All values below are estimates from a machine-learned model of what the named method would give, not calculations or measurements. Some random noise has been added.

Modelling Mo(110) bonded to NbB(111) (CrB structure) with a sheet density of 1.3e15 fluorine atoms per cm² in between (remark: not checked against measurements) with surrogate r2SCAN, one finds that the relaxed work of separation is 0.80 J m⁻².
For reference, the surrogate r2SCAN film-substrate work of separation (including relaxation, with the impurity remaining on the surface where it is more stable) for the Ba(110)/MgO(001) (rock salt structure) stack with aluminum impurities at 4.7e14 cm⁻² between the layers (remark: not checked against measurements) is about 0.1 J m⁻².
Based on surrogate HSE06, the complex binding energy (neutral pair from neutral constituents, energy cost of separating the pair) for the Ca(Al)–O(N) complex in 2H-aluminum nitride is estimated at 5.31 eV.
With exchange and correlation described by surrogate HSE06, the association energy for neutral defects (> 0 is attractive) for Bi on In's site next to S on As's site in CuAu-I ordered InGaAs2 (P-4m2, an ordered alloy) is about 0.72 eV.
For interstitial Hf next to interstitial W in 4H-SiC (P63mc), surrogate HSE06 gives the association energy for neutral pair from neutral constituents (energy released on pairing) as 2.84 eV.
The surrogate r²SCAN+rVV10 result for the relaxed separation work (lower of the values for leaving the impurity on the film or on the substrate) of the Sn(100)/MoO$_2$(010) (tugarinovite structure) interface after the addition of 8.4e14 atoms/cm² of manganese (remark: this method has passed no lab check, and failed one on pairs that react) is 1.37 J m⁻².
Surrogate r²SCAN+rVV10 separation energy per unit area (after relaxation, impurity kept on the side that minimizes the energy) for an interface holding boron at a coverage of 0.50 ML between W(110) and Sr-ended SrVO$_3$(001) (cubic perovskite structure) (remark: this method has passed no lab check, and failed one on pairs that react): 1.9 J m⁻².
Note on the zirconium-carbon pair (Zr_{Ge}–C_{i}) in rutile GeO2: binding energy (positive if they attract) (between neutral defects) with surrogate HSE06 is -0.5 eV.
The separation energy per unit area (after relaxation, impurity kept on the side that minimizes the energy) for Ag(111) on B-ended TiB$_2$(0001) (aluminium diboride structure) with 10.8 atoms/nm² of sulfur between them (remark: not checked against measurements), according to surrogate r2SCAN, is about 0.61 J m⁻².
Surrogate HSE06 predicts the association energy for neutral pair from neutral constituents (positive means attraction) for the (Moᵢ–Ruᵢ) defect complex in α-OSn (P4/nmm) to be 0.79 eV.
With the surrogate r2SCAN functional, the work of separation (relaxed separated slabs minus the joined interface, per unit area, with the impurity on its preferred side) for an interface holding 0.33 ML of carbon between Ag(111) and Ru-ended RuSi(111) (caesium chloride structure) (remark: not checked against measurements) works out to 1.7 J m⁻².
The Eb (neutral pair from neutral constituents, positive = bound) for the vacancy-Sc pair (Vac_O–Sc_i) in hafnon (hafnium silicate), according to surrogate HSE06, is about 2.15 eV.
The surrogate r2SCAN number for the bulk-to-interface segregation energy of the tungsten interstitial at the Si(111) face beneath a layer of BaGe (remark: an idealized interface) is -0.6 eV.
